Calculated results with some random noise added

With approximate r2SCAN, we obtain for Ga migration by the vacancy mechanism in Ag [Fm-3m] (fcc, on Ag's site, paired with a vacancy of Ag) a kinetic barrier to long-range diffusion (in all three dimensions) of 0.26 eV.

With approximate r2SCAN, we obtain for Mn(i) [+3] in Ga2O3 [C2/m] (β-phase, unpaired electrons: 4) a kinetic barrier to long-range diffusion (along [0 1 0]) of 1.11 eV.

Calculations on Ga-site Sn with an adjacent Ga vacancy in charge state -2 in GaAs (zinc-blende) with approximate r2SCAN yield a diffusion barrier (in all three dimensions) of 2.19 eV.

With approximate HSE06, we obtain for vacancy-mediated S diffusion in Si [Fd-3m] (diamond-cubic, on Si's site, paired with a vacancy of Si, charge +1, unpaired electrons: 1) (remark: The lowest form's or the saddle's largest moves, in the smaller cell and then in HSE06, add up to over 0.8 Å, so HSE06's value is less sure) a hopping barrier for long-range diffusion (in all three dimensions) of 2.57 eV.

With approximate r2SCAN, we obtain for migration of interstitial helium in GaSb [F-43m] (zinc-blende, charge 0) a migration barrier (in all three dimensions) of 0.74 eV.

Calculations on the 0 state of He(i) in La2O3 (hexagonal) with approximate HSE06 (remark: The lowest form's or the saddle's largest moves, in the smaller cell and then in HSE06, add up to over 0.8 Å, so HSE06's value is less sure) yield an energy barrier for diffusion (excluding formation) (within the (0 0 1) plane) of 1.46 eV.

Calculations on mobile interstitial Au, q = -1 in hafnon, HfSiO4 with approximate r2SCAN yield a migration barrier (along [0 0 1]) of 0.17 eV.

With approximate r2SCAN, we obtain for Ar migration by the interstitial mechanism in Al2O3 [R-3c] (corundum, charge 0) (remark: The lowest form's or the saddle's largest moves, in the smaller cell and then in HSE06, add up to over 0.8 Å, so HSE06's value is less sure) a long-range migration barrier (within the (0 0 1) plane) of 1.57 eV.

Calculations on interstitial Ti carrying total charge +3 in SnO2 [P42/mnm] (rutile, unpaired electrons: 1) with approximate r2SCAN (remark: At the lowest form or the saddle a carrier is only weakly bound, and spreads over much of the supercell) yield a kinetic barrier to long-range diffusion (along [0 0 1]) of 0.04 eV.

With approximate r2SCAN, we obtain for Zn on the Ga site paired with a Ga vacancy in the -4 charge state in GaN [P63mc] (wurtzite) (remark: The guest and the vacancy have formal charges of one sign, so they may repel, and be kept together only by the definition) a migration barrier (within the (0 0 1) plane) of 2.33 eV.

With approximate r2SCAN, we obtain for N on O moving with a neighbouring V_O [-1] in BeO (wurtzite) (remark: At the highest saddle the closed shell isn't the lowest electronic state) a kinetic barrier to long-range diffusion (within the (0 0 1) plane) of 5.25 eV.

Calculations on vacancy-assisted Au on Ta sites (with V_Ta) in Ta (bcc) with approximate r2SCAN yield a migration enthalpy (in all three dimensions) of 1.42 eV.

Calculations on F_O + V_O complex [+3] in GeO2 [P3121] (α-quartz) with approximate HSE06 (remark: The guest and the vacancy have formal charges of one sign, so they may repel, and be kept together only by the definition; In r2SCAN a form with the empty site further from the guest, or the host further rearranged, lies up to 0.2 eV below the lowest compact form) yield a migration barrier (along [0 0 1]) of 1.99 eV.

With approximate r2SCAN, we obtain for substitutional Au on the Rh sublattice diffusing with a Rh vacancy in fcc Rh a migration barrier (in all three dimensions) of 2.14 eV.

Calculations on F migration by the interstitial mechanism in BN [F-43m] (zinc-blende, charge +1) with approximate r2SCAN (remark: r2SCAN's barrier changed by +0.38 eV from the smaller supercell to the larger, so it may not be converged in the cell's size) yield a long-range migration barrier (in all three dimensions) of 1.61 eV.

With approximate r2SCAN, we obtain for Au migration by the interstitial mechanism in TiO2 [I41/amd] (anatase, charge +1) a migration barrier (in all three dimensions) of 1.05 eV.